Calculated results with some random noise added

## monoclinic HfO2, complex of La on the Hf sublattice and Nb at a site normally held by Hf at nearest-neighbour separation
approximate HSE06 results
pair binding energy (La_Hf(-1) + Nb_Hf(+1) → La_Hf–Nb_Hf(0)): 0.5 eV